| Formula | Symmetry | System | Functional | Surface energy [J/m2] |
|---|---|---|---|---|
| SrCa3Hf4Zn4 | Pnma | (101) surface | ML-r2SCAN meta-GGA | 1.0 |